Estimated by a model fitted to DFT

We ran ML-predicted HSE on an As(Hf)-Ca(Hf) pair in monoclinic hafnium oxide and found that its binding energy Eb (As(Hf)⁺ + Ca(Hf)²⁻ ⇌ (As(Hf)–Ca(Hf))⁻, isolated defects minus complex) is 0.89 eV. When a B(Ga)-Re(Ga) pair in gallium arsenide is calculated with ML-estimated HSE, the binding energy Eb (Fermi level at the conduction band minimum, isolated defects minus complex) is 0.02 eV. We ran estimated HSE on a Sb(B)-Cᵢ pair in c-boron nitride and found that its binding energy Eb (Sb(B)⁺ + Cᵢ⁰ ⇌ (Sb(B)–Cᵢ)⁺, isolated defects minus complex) is 2.33 eV. We ran surrogate HSE on migration of the As(O)–V(O) pair in lithium tantalate in R3c (rhombohedral, singly negative) and found that its migration barrier is 3.73 eV. When a Cd(Al)-Ta(Al) pair in aluminum arsenide is calculated with estimated HSE, the binding energy Eb (neutral pair from neutral constituents, isolated defects minus complex) is 1.79 eV. We ran ML-predicted r²SCAN on Moᵢ migration in YAG in Ia3̄d (garnet, triply positive) and found that its migration barrier is 1.42 eV. We ran ML-predicted HSE on a Mg(Ga)-Y(Ga) pair in gallium nitride (remark: shallow levels aren't counted) and found that its (0/-) defect level above the top of the valence band is 0.21 eV. When Fe on Al's site next to interstitial H in alpha-Al2O3 in R-3c is calculated with surrogate HSE (remark: shallow levels aren't counted), the (2+/+) defect level above the top of the valence band is 0.7 eV.